Estimates from a network trained on simulations for real and hypothetical materials

[an ML model of the study of adsorption in HSE06+D4 (starting from r2SCAN's structures)] (010)-oriented intermetallic Sc₂Ni₂Bi surface in Cmmm: E_ads of OH (HSE06+D4) = -1.6 eV
[ML-RPBE] (010)-oriented K₃SiTe₃ surface in C2/c: DFT (RPBE) adsorption energy for N* = 1.9 eV
[ML-BEEF-vdW, on RPBE's structures] (101̄1)-oriented intermetallic V₆Al₅ surface in P6₃/mmc: OH adsorption energy (BEEF-vdW) = -1.8 eV
[an ML model of the study of adsorption in HSE06 (starting from r2SCAN's structures)] CaPt2SiP in C2/m, (201) surface: HSE06 adsorption energy of OH = -1.0 eV
[an ML model of the study of adsorption in HSE06+D4 (starting from r2SCAN's structures)] (100)-oriented intermetallic Ti₆Ni₅Pd surface in C2/m: E_ads of HCOO (HSE06+D4) = -3.6 eV
[ML-r²SCAN] (111)-oriented intermetallic CrIr₇ surface in Fm3̄m: DFT-r2SCAN adsorption energy of atomic fluorine = -0.4 eV
[ML-RPBE] (100)-oriented orthorhombic In₂Mo₃O₁₂ surface: DFT (RPBE) adsorption energy for H* = 0.5 eV
[ML-r²SCAN] (011)-oriented intermetallic LaZn₂ surface in Imma: DFT-r2SCAN adsorption energy of atomic sulfur = -2.9 eV
[an ML model of the study of adsorption in HSE06 (starting from r2SCAN's structures)] (110)-oriented intermetallic Al₂NiHg surface in Fm3̄m: HSE06 adsorption energy of OH = -1.0 eV
[ML-r²SCAN] yttrium bismuth sulfide (Y₆BiS₄) in Cmcm, (110)-oriented surface: DFT-r2SCAN adsorption energy of atomic hydrogen = -1.2 eV
[ML-RPBE] CaSc2Au9 in R-3m, (0001) surface: DFT (RPBE) adsorption energy for C* = 3.9 eV
[an ML model of the study of adsorption in HSE06 (starting from r2SCAN's structures)] Mo5N4 in I4/m, (001) surface: HSE06-calculated hydrogen adsorption energy ΔE_H = -0.5 eV